- HfGeSe3 [Pnma]: ML-r2SCAN shear modulus 12.1 GPa
- neptunium plutonium oxide NpPuO4 [R-3m], (10-17) facet: ML-r2SCAN surface formation energy 0.97 J/m2